crystal & symmetry & functional & result \\
\hline
Mo$_{5}$In$_{2}$Cr$_{2}$Ac$_{2}$O$_{24}$ & C2 & ML-r²SCANh & optical dielectric constant 3.99 \\
ordered Be$_{2}$GaTe$_{1.5}$Se$_{1.5}$ & P$\bar{4}$m2 & ML-r²SCAN & r2SCAN-calculated ε$_{inf}$ 7.33 \\
thallium(III) arsenate & Cmcm & ML-r²SCAN & r2SCAN-calculated ε$_{inf}$ 4.13 \\
AlMg$_{4}$Sr$_{2}$NO$_{6}$ & P$\bar{1}$ & ML-r²SCAN+U and HSE06 & optical dielectric constant 3.22 \\
Mo$_{2}$InTlO$_{8}$ & Pnma & ML-r²SCANh & optical dielectric constant 3.41 \\
Li2Ca3NiO6 & C2/m & ML-r²SCAN & r2SCAN-calculated ε$_{inf}$ 4.97 \\
TiPb$_{2}$PoSe$_{6}$ & R3m & ML-HSE06 & optical dielectric constant 14.5 \\
Ba4YSbO8 & Cmmm & ML-r²SCAN & optical dielectric constant 3.90 \\
ZnYF$_{5}$ & C2/c & ML-HSE06 & optical dielectric constant 2.09 \\
Na2MoF6 & P-31m & ML-r²SCAN+U and HSE06 & optical dielectric constant 2.07 \\
ordered Ba$_{0.5}$Sr$_{0.5}$Tm$_{2}$O$_{4}$ & Pmc2$_{1}$ & ML-PBE0 & optical dielectric constant 3.72 \\
CaCrBa$_{2}$O$_{6}$ & Fm$\bar{3}$m & ML-r²SCAN+U and HSE06 & optical dielectric constant 5.44 \\